Approximate values from a learned model for possibly hypothetical materials (not simulated directly):

At the ML-r2SCAN+rVV10 level, Fm-3m CaF2(111) on P4/nmm BaZrN2(001) (remark: this method failed a lab check) shows an ideal work of separation of 0.32 J/m². According to ML-r2SCAN+rVV10, YPt2 (110) (Fd-3m) on a Co2B (110) (I4/mcm) substrate (remark: this method failed a lab check) has an ideal work of separation of 4.05 J/m². According to ML-r2SCAN+rVV10, PtSb (10-10) (P63/mmc) on a SrWO4 (101) (I41/a) substrate (remark: this method failed a lab check) has an ideal work of separation of 0.36 J/m². According to ML-r2SCAN+rVV10, P63/mmc PtSb(10-11) on R-3m Sr3V2O8(0001) (remark: this method failed a lab check) has an ideal work of separation of 0.78 J/m². According to ML-r2SCAN+rVV10, RbBr (100) (Fm-3m) on a TiO2 (100) (P42/mnm) substrate (remark: this method failed a lab check) has an ideal work of separation of 0.28 J/m². At the ML-r2SCAN+rVV10 level, Pnma Ni2Si(100) on F-43m InP(110) (remark: this method failed a lab check) shows an ideal work of separation of 2.21 J/m². According to ML-r2SCAN+rVV10, W5Si3 (110) (I4/mcm) on a Zr2Si (211) (I4/mcm) substrate (remark: this method failed a lab check) has an ideal work of separation of 4.20 J/m². According to ML-r2SCAN+rVV10, V2GaC (0001) (P63/mmc) on a MoS2 (0001) (P63/mmc) substrate (remark: this method failed a lab check) has an ideal work of separation of 2.26 J/m². At the ML-r2SCAN+rVV10 level, P-3m1 Ag2BaS2(0001) on P-1 CaGe2O5(10-1) (remark: this method failed a lab check) shows an ideal work of separation of 0.80 J/m². According to ML-r2SCAN+rVV10, NdCd (100) (Pm-3m) on a Zr (0001) (P63/mmc) substrate (remark: this method failed a lab check) has an ideal work of separation of 2.53 J/m². At the ML-r2SCAN+rVV10 level, TaIr3 (100) (Pm-3m) on a BaCu2Se2 (001) (Pnma) substrate (remark: this method failed a lab check) shows an ideal work of separation of 3.04 J/m². At the ML-r2SCAN+rVV10 level, Na (111) (Im-3m) on a ZnAl2Se4 (001) (I-4) substrate, fit 2 (remark: this method failed a lab check) shows an ideal work of separation of 1.15 J/m². At the ML-r2SCAN+rVV10 level, TlCl (110) (Pm-3m) on a SrZn2As2 (0001) (P-3m1) substrate (remark: this method failed a lab check) shows an ideal work of separation of 0.53 J/m². According to ML-r2SCAN+rVV10, CuInO2 (11-20) (R-3m) on a SiO2 (01-11) (P3221) substrate, fit 2 (remark: this method failed a lab check) has an ideal work of separation of 1.78 J/m². According to ML-r2SCAN+rVV10, P-3m1 SrMg2N2(10-11) on P63/mmc Ta2GaC(0001), fit 2 (remark: this method failed a lab check) has an ideal work of separation of 1.90 J/m². At the ML-r2SCAN+rVV10 level, MoSe2 (0001) (P63/mmc) on a HfO2 (111) (Fm-3m) substrate (remark: this method failed a lab check) shows an ideal work of separation of 0.40 J/m².